Rough figures, taken from calculations and perturbed at random

Calculations on Sn migration by the vacancy mechanism in GeO2 (P42/mnm) (rutile, on Ge's site, paired with a vacancy of Ge, charge -4) with approximate DFT-r2SCAN yield a migration barrier (along [0 0 1]) of 2.74 eV.
Calculations on diffusion of interstitial C in hexagonal lanthanum oxide (q = +4) with approximate DFT-r2SCAN (remark: The lowest form's or the saddle's largest moves, in the smaller cell and then in HSE06, add up to over 0.8 Å, so HSE06's value is less sure) yield a migration barrier (within the (0 0 1) plane) of 1.29 eV.
With approximate DFT-r2SCAN, we obtain for diffusion of interstitial Mo in bixbyite indium oxide (q = +6) (remark: r2SCAN's barrier changed by -0.56 eV from the smaller supercell to the larger, so it may not be converged in the cell's size; In r2SCAN another form that isn't compact lies up to 0.7 eV below the one that the barrier counts from; The lowest form's or the saddle's largest moves, in the smaller cell and then in HSE06, add up to over 0.8 Å, so HSE06's value is less sure) a migration barrier (in all three dimensions) of 2.84 eV.
Calculations on diffusion of interstitial Br in 4H-silicon carbide (q = -1) with approximate DFT-HSE06 yield a migration barrier (within the (0 0 1) plane) of 0.97 eV.
Calculations on diffusion of interstitial Sb in gallium nitride (GaN) (q = -1) with approximate DFT-HSE06 (remark: In r2SCAN a form with the displaced host atom further from the guest, or the host further rearranged, lies up to 0.3 eV below the lowest compact form) yield a migration barrier (within the (0 0 1) plane) of 2.53 eV.
Calculations on K migration by the interstitial mechanism in Ge (Fd-3m) (diamond-cubic, charge +1) with approximate DFT-r2SCAN yield a migration barrier (in all three dimensions) of 1.3 eV.
With approximate DFT-r2SCAN, we obtain for diffusion of interstitial P in bulk 2H-tungsten diselenide (q = +1) (remark: r2SCAN's barrier changed by +0.12 eV from the smaller supercell to the larger, so it may not be converged in the cell's size; At the lowest form or the saddle a carrier is only weakly bound, and spreads over much of the supercell) a migration barrier (within the (0 0 1) plane) of 1.43 eV.
With approximate DFT-r2SCAN, we obtain for diffusion of interstitial Br in anatase titanium dioxide (q = -1) a migration barrier (within the (0 0 1) plane) of 0.57 eV.